A machine-learned model estimated all of the following values to approximate the stated functional; they are not calculations or measurements. Some random noise has been added.

Surrogate HSE06 predicts the defect-pair binding energy (all species neutral, positive for attraction) for Co occupying one La site immediately neighbouring substitutional vanadium on the La site in La2O3 (P-3m1) to be about 1.9 eV.
System: a single Cl atom replacing S directly beside one Zr atom adsorbed on the sheet in monolayer WS2; functional: surrogate HSE06; defect-pair binding energy (all species neutral, positive for attraction): about 4.0 eV.
Entry for one H atom in place of a host O atom and substitutional Zr on the In site side by side in InGaZnO4: surrogate HSE06 binding energy (separated minus paired, all defects neutral) = 1.04 eV.
What does surrogate HSE06 give for the neutral-state binding energy of the first-neighbour pair formed by an adsorbed Na atom and a single Pd adatom in monolayer MoS2? 1.4 eV.
